Machine-learning estimates, not calculations

orthorhombic Si2N2O, Ta_i diffusion, q = 0 / estimated r²SCAN / migration barrier 0.98 eV
cubic Sc2O3 (Ia-3, no. 206), copper–titanium defect pair (Cu_i–Ti_Sc) / estimated HSE (remark: shallow levels aren't counted) / (-/2-) defect level above the top of the valence band 5.4 eV
C (Fd-3m), Cd on C's site next to Ge on C's site / ML-predicted HSE / complex binding energy (Cd_C^{0} + Ge_C^{0} ⇌ (Cd_C-Ge_C)^{0}, energy cost of separating the pair) 1.48 eV
BN (F-43m, no. 216), yttrium–phosphorus defect pair (Y_B–P_B) / surrogate HSE (remark: shallow levels aren't counted) / (2+/0) defect level above the top of the valence band 4.22 eV
α-GaN, oxygen–scandium defect pair (O_i–Sc_Ga) / surrogate HSE / complex binding energy (Sc_Ga^{0} + O_i^{2-} ⇌ (Sc_Ga-O_i)^{2-}, energy cost of separating the pair) 0.81 eV
anatase TiO2 (I41/amd, no. 141), fluorine–carbon defect pair (F_O–C_Ti) / ML-HSE (remark: shallow levels aren't counted) / (2+/+) defect level above the top of the valence band 0.66 eV
zinc-blende GaP (F-43m, no. 216), sulfur–arsenic defect pair (S_P–As_P) / ML-estimated HSE / complex binding energy (E_F = E_v + E_g/2, energy cost of separating the pair) -0.02 eV
cassiterite (SnO2), hydrogen–iron defect pair (H_i–Fe_Sn) / ML-estimated HSE / complex binding energy (Fe_Sn^{0} + H_i^{+} ⇌ (Fe_Sn-H_i)^{+}, energy cost of separating the pair) 0.23 eV
3C-SiC (F-43m, no. 216), lithium–beryllium defect pair (Li_Si–Be_Si) / surrogate HSE / complex binding energy (Be_Si^{0} + Li_Si^{0} ⇌ (Be_Si-Li_Si)^{0}, energy cost of separating the pair) 0.8 eV
α-Al2O3 (R-3c, no. 167), copper–chlorine defect pair (Cu_Al–Cl_O) / estimated HSE / complex binding energy (p-type limit, E_F = E_v, energy cost of separating the pair) 0.63 eV
α-quartz SiO2 (P3221, no. 154), niobium–bromine defect pair (Nb_Si–Br_O) / ML-HSE / complex binding energy (Br_O^{+} + Nb_Si^{0} ⇌ (Br_O-Nb_Si)^{+}, energy cost of separating the pair) 1.01 eV
zinc-blende InP, yttrium–aluminum defect pair (Y_In–Al_In) / surrogate HSE / complex binding energy (neutral pair from neutral constituents, energy cost of separating the pair) 0 eV
beta-Ga2O3 (C2/m, no. 12), vacancy–lutetium defect pair (V_O–Lu_Ga) / surrogate HSE / complex binding energy (Lu_Ga^{0} + V_O^{2+} ⇌ (Lu_Ga-V_O)^{2+}, energy cost of separating the pair) 0.12 eV
rutile GeO2, diffusion of the S_O-V_O complex, q = +2 / ML-predicted r²SCAN / migration barrier 2.58 eV
monoclinic HfO2 (P21/c, no. 14), phosphorus–phosphorus defect pair (P_O–P_Hf) / ML-HSE / complex binding energy (P_Hf^{+} + P_O^{3+} ⇌ (P_Hf-P_O)^{4+}, energy cost of separating the pair) 2.11 eV
wurtzite AlN (P63mc, no. 186), vacancy–iron defect pair (V_N–Fe_Al) / estimated HSE / complex binding energy (Fe_Al^{-} + V_N^{0} ⇌ (Fe_Al-V_N)^{-}, energy cost of separating the pair) 1.79 eV